Surrogate-model predictions

1. SrGa4(112) (I4/mmm) grown on AgScO2(01-12) (R-3m): estimated r²SCAN+rVV10 (remark: this method failed a lab check: work of separation) separation work 1.1 J/m2
2. TaB(010) (Cmcm) grown on Ga2Se3(010) (Cc): estimated r²SCAN+rVV10 (remark: this method failed a lab check: work of separation) separation work 2.8 J/m2
3. CuPd(110) on YAlO3(010) (orthorhombic perovskite structure): estimated r²SCAN+rVV10 (remark: this method failed a lab check: a work of adhesion's change between two substrates) ideal work of separation (W_sep) 1.9 J/m2
4. Pa-3 PdAs2(110) on Pmmm KAuO2(010): estimated r²SCAN+rVV10 (remark: this method failed a lab check: work of separation) separation work 0.3 J/m2
5. Pd(111)/Ca-terminated CaTiO3(010): estimated r²SCAN+rVV10 (remark: this method failed a lab check: a work of adhesion's change between two substrates) ideal work of separation (W_sep) 1.2 J/m2
6. PtSn(10-10) (P63/mmc) grown on CoAsS(010) (Pca21): estimated r²SCAN+rVV10 (remark: this method failed a lab check: work of separation) separation work 0.9 J/m2
7. WB(001) (I41/amd) grown on MoB2(10-14) (R-3m): estimated r²SCAN+rVV10 separation work 3.6 J/m2
8. W(111) (Pm-3n) grown on Pr2O2S(0001) (P-3m1): estimated r²SCAN+rVV10 (remark: this method failed a lab check: work of separation) separation work 2.6 J/m2
9. TaN(100) (Fm-3m) grown on TiB(001) (Pnma): estimated r²SCAN+rVV10 separation work 5.5 J/m2
10. I-4 Ni3P(110) on Cmmm Nb5B6(010): estimated r²SCAN+rVV10 separation work 4.1 J/m2
11. Al3Sc(111)/LaOCl(001): estimated r²SCAN+rVV10 (remark: this method failed a lab check: a work of adhesion's change between two substrates) ideal work of separation (W_sep) 0.4 J/m2
12. Mo3Si(111) (Pm-3n) grown on InGaO3(0001) (P63/mmc): estimated r²SCAN+rVV10 (remark: this method failed a lab check: work of separation) separation work 2.5 J/m2